Estimates, from a fitted model

For each compound: ML-estimated Young's modulus [GPa]; ML-estimated rigidity [gigapascals]; ML-estimated total thermal conductivity [W/(m K)]; ML-estimated formation energy [eV/atom]
TaN0.348C0.522 is 460 188 35 -0.9
AlNi6SiC4 is 180 69 15 -0.11
Ni2Mg3Ho2 is 62 23.4 24 -0.27
Hf0.7Nb0.3B2 is 556 246 90 -1.0
IrGa3Ti4 is 180 68 10 -0.63
MgCr2N is 220 90 11 -0.48
monoclinic CrZnLa2O6 [C2/m, monoclinic] is 150 57 2.6 -3.0
TiIr0.0588N0.9212 is 420 170 26 -1.7